Compound; Space group; Functional; Transverse sound speed [km/s]
AlInGaN3; P21; ML-DFT (r2SCAN); 4.06
PtTa7; Fm-3m; ML-DFT (r2SCAN); 2.28
SrPdBr4; I4/mcm; ML-DFT (r2SCAN); 1.59
SrIrGa3; I4mm; ML-DFT (r2SCAN); 1.93
Y10Ni3Ag2Mo5; P4/mmm; ML-DFT (r2SCAN); 2.31
Ag8Hf2In; C2/m; ML-DFT (r2SCAN); 1.70
MnCo4Ge6; I-42m; ML-DFT (r2SCAN); 3.06
Rb4Be2AlV3O13; C2/c; ML-DFT (r2SCAN); 2.56
AgRh2Pd2; I4/mmm; ML-DFT (r2SCAN); 2.45
SrPt4Al3; P4/mmm; ML-DFT (r2SCAN); 2.06
BaLaMnMoP2; P4mm; ML-DFT (r2SCAN); 2.28
Sr7Ag2Au2; Imm2; ML-DFT (r2SCAN); 1.40
ScNi2Ir3; P6/mmm; ML-DFT (r2SCAN); 2.75
HfZr3Si8; R3m; ML-DFT (r2SCAN); 4.29
LaScPd4Ga2; P-6m2; ML-DFT (r2SCAN); 1.98
Ga12Cu3Si8Ni9; Pmmm; ML-DFT (r2SCAN); 3.13
Sm4SbTe2S; P2/m; ML-r2SCAN+rVV10; 2.33
MgIn2SnAs4; I-42m; ML-r2SCAN+rVV10; 2.28
Ca3Hg4Zn4; I-43m; ML-DFT (r2SCAN); 1.43
Al4BiSbIr2Pd4; P3m1; ML-DFT (r2SCAN); 2.02
LaGa3Si7; R-3c; ML-DFT (r2SCAN); 3.57
Sr2LaIn2BiS8; P-1; ML-DFT (r2SCAN); 2.22
Y6SiTe3La2; Pc; ML-r2SCAN+rVV10; 2.46
BaAgMo2O8; P-1; ML-DFT (r2SCAN); 2.09
Ta4MnAlCo5Ni7; Cmmm; ML-DFT (r2SCAN); 2.99
Mg3ZrSc10Al8Ir2; P-4m2; ML-DFT (r2SCAN); 3.43
InGaSi2W8C2N2; P-6m2; ML-DFT (r2SCAN); 3.04
Al10Fe8CoRu; Cm; ML-DFT (r2SCAN); 3.79
Y10Mn2AlZnSi10Ni4; Ibam; ML-DFT (r2SCAN); 3.65
La11As4Se5S2; R-3m; ML-r2SCAN+rVV10; 2.59
NiZn2Al; P63/mmc; ML-DFT (r2SCAN); 3.11